Machine-learning estimates, not calculations

monoclinic ZrO2, Si on the Zr sublattice directly beside Al substituting for Zr
functional: ML-HSE06
charge-neutral pair binding energy: 0.79 eV

monoclinic HfO2, Na atom at an interstitial site beside substitutional Nb on the Hf sublattice
functional: estimated HSE06
binding energy (positive if they attract) (between neutral defects): 1.52 eV